These calculated values have been blurred a little, so none is exact

compound	system	functional	result
corundum (Al2O3)	Ti-for-Al substitution next to a Zr-for-Al substitution	approximate HSE06 hybrid DFT	pairing energy (isolated defects minus complex) for Ti_Al^0 + Zr_Al^0 ⇌ (Ti_Al–Zr_Al)^0 0.87 eV
Si	substitutional Ge dopant next to interstitial Cl	approximate HSE06 hybrid DFT	pairing energy (isolated defects minus complex) for neutral defects -0.15 eV